* zirconium disulfide monolayer in contact with nickel monoaluminide (110): ML-r2SCAN+rVV10 with HSE06 band edges (remark: this method failed a lab check) n-SBH 0.39 eV
* Ta2Ti2ZnSi4N12 (space group I-42m): ML-r2SCAN formation energy per atom -1.19 eV/atom
* RbC8 (space group P6/mmm), (0001) surface: ML-r2SCAN+rVV10 surface energy per unit area 0.22 J/m2
* CeCu3B2 (space group P6/mmm), (20-21) surface: ML-r2SCAN work function 3.28 eV